# Properties predicted by machine learning for possibly hypothetical materials (not first-principles results)

With ML-r²SCAN, we obtain for RuMg (space group Pm-3m) an imaginary part of the dielectric constant due to interband transitions at 0.75 eV of 27.2.